formula & space group & case & functional & remark & result \\
\hline
Cu(111)/SrMoO4(112) interface & - & - & ML-r²SCAN+rVV10 with HSE06 band edges & - & Schottky barrier Φ_n 1.09 eV \\
Tl3VCl6 & P21/c, #14 & - & ML-r²SCAN+U+rVV10 and HSE06 & - & low-frequency dielectric constant 15.2 \\
CaFe4O7(100) surface & C2/c, #15 & - & an ML model of the study of adsorption in HSE06+D4 (starting from r²SCAN's structures) & - & F adsorption energy (HSE06+D4) 0.63 eV \\
Al3CdIn3HgSb10 & I-4m2 & - & ML-DFT-HSE06 & - & predicted band gap 0.73 eV \\
amorphous Al47Hf35Ta18 oxide & - & - & ML-r²SCAN+rVV10 & a learned potential made the glass & energy of formation ΔE_f -3.36 eV atom⁻¹ \\
La3AlO7 & Cmcm, #63 & - & ML-HSE06 with spin-orbit coupling where it matters, averaged at 300 K, over all directions & - & average hole effective mass (HSE06) 2.30 mₑ \\
SrAuLaTe2Se & Cmcm, #63 & evaluated at temperature T = 300 K & ML-r²SCAN+rVV10 & - & lattice thermal conductivity κ_l in the absence of isotopic disorder 0.94 W/m·K \\
SbON & P1, #1 & - & ML-DFT-r2SCAN & - & incompressibility 27.5 GPa \\
Pt8Ga2RuGe5 & Pm, #6 & - & ML-OFR2 & - & predicted band gap 0.00 eV \\
Pt(111) on BaO-ended BaZrO3(001) (cubic perovskite structure) & - & - & ML-r²SCAN+rVV10 & this method failed a lab check & ideal work of separation (W_sep) 1.01 J/m² \\
BaRuRhGe2 & I-4m2, #119 & - & ML-DFT-r2SCAN & - & ω_p 3.42 eV \\
LaTa3O9 & P21/m, #11 & - & ML-DFT-r2SCAN & - & r2SCAN-BTE orientationally averaged lattice thermal conductivity at room temperature in the isotopically pure limit 3.04 W/m·K \\